| Formula | Space group | Theory | Predicted lowest direct bandgap including spin-orbit interaction [eV] |
|---|---|---|---|
| B10H11NTe | P-1 | ML-r2SCAN+rVV10 | 2.9 |